These calculated values have been blurred a little, so none is exact

| formula | space group | system | method | remark | result |
|---|---|---|---|---|---|
| wurtzite GaN | P63mc | Be_Ga substitutional defect with an extra F atom between lattice sites as its nearest neighbour | approximate HSE06 | Be_Ga–F_i can rearrange into a lower defect; F_i can rearrange into a lower defect | fixed-charge binding energy for Be_Ga(-1) + F_i(+1) → Be_Ga–F_i(0) 1.98 eV |
| monoclinic HfO2 | - | Ba on Hf's site next to C on O's site | approximate HSE06 | the host may rearrange around Ba_Hf–C_O(+4); Ba_Hf–C_O(+4) may not be converged; the host may rearrange around C_O(+6); C_O(+6) may not be converged | fixed-charge binding energy for Ba_Hf(-2) + C_O(+6) → Ba_Hf–C_O(+4) 4.29 eV |
| monoclinic ZrO2 | - | C_O-Mg_Zr pair | approximate HSE06 | the host may rearrange around C_O–Mg_Zr(+6); C_O–Mg_Zr(+6) may not be converged; C_O(+6) may not be converged; the host may rearrange around Mg_Zr(+2) | binding energy with the Fermi level at the host's own trapped hole's level 1.29 eV |
| β-Ga2O3 | - | single Hf atom replacing Ga and the Ca_Ga substitutional defect on neighbouring sites | approximate HSE06 | - | binding energy of the neutral pair 3.99 eV |
| 4H-SiC | - | single Ti atom replacing Si and the Si_C substitutional defect side by side | approximate HSE06 | - | pair binding energy (Si_C(+1) + Ti_Si(0) → Si_C–Ti_Si(+1)) 0.8 eV |
| Hf0.5Zr0.5O2 in hafnia's polar orthorhombic form, with Hf and Zr in alternate (001) planes | - | Al_Hf-F_O complex | approximate HSE06 | - | pair binding energy at total charge -2 0.38 eV |
| germanium | - | substitutional C on the Ge site immediately neighbouring one Sb atom in place of a host Ge atom | approximate HSE06 | - | binding energy (Fermi level at the conduction band's bottom) -0.07 eV |